Q: What does ML-r2SCAN+U give for FeCaLuBaO5 (space group P4mm)?
A: The estimated gap slope with log volume is 1.49 eV.